formula, symmetry, functional, total (electronic + ionic) dielectric constant
Ga4NiSe8Zn, P-4, ML-r2SCAN+rVV10 and HSE06, 9.8
C3Ca6O14Zr, P321, ML-HSE06 hybrid DFT, 13.1
GaAl2As3, P3m1, ML-r2SCANh, 10.7
O6Sn2Zr, Pmn21, ML-r2SCAN and HSE06, 15.0